Estimates for ideal, clean interfaces

1. P(010)/cubic ZnS(110): estimated r2SCAN+rVV10 interface separation energy 0.24 J m⁻²
2. AcH2(110)/rhombohedral Al2O3(0001): estimated r2SCAN+rVV10 (remark: this method failed a lab check: work of separation) interface separation energy 1.92 J m⁻²
3. TiAl3(101)/SrBi2O4(100): estimated r2SCAN+rVV10 (remark: this method failed a lab check: work of separation) interface separation energy 1.05 J m⁻²
4. NdScO3(101)/cubic CdS(100): estimated r2SCAN+rVV10 interface separation energy 1.35 J m⁻²
5. MoP2(010)/triclinic HfZrO4(001) [baddeleyite (001)]: estimated r2SCAN+rVV10 (remark: this method failed a lab check: work of separation) interface separation energy 0.9 J m⁻²
6. P3221 SiO2(01-11) on R-3c GaF3(10-14): estimated r2SCAN+rVV10 interface separation energy 1.72 J m⁻²
7. ScB2(0001)/MnPt(101): estimated r2SCAN+rVV10 interface separation energy 4.59 J m⁻²
8. WN(10-12)/Sb2Se3(100): estimated r2SCAN+rVV10 (remark: this method failed a lab check: work of separation) interface separation energy 2.4 J m⁻²
9. CaGa2As2(11-20)/PbSe(100): estimated r2SCAN+rVV10 interface separation energy 0.63 J m⁻²
10. LaB6(111)/YSi(001): estimated r2SCAN+rVV10 interface separation energy 1.72 J m⁻²
11. P63/mmc MoTe2(0001) on Fm-3m RbCl(110): estimated r2SCAN+rVV10 interface separation energy 0.22 J m⁻²
12. Be(10-11)/CuAlSe2(103): estimated r2SCAN+rVV10 (remark: this method failed a lab check: work of separation) interface separation energy 1.31 J m⁻²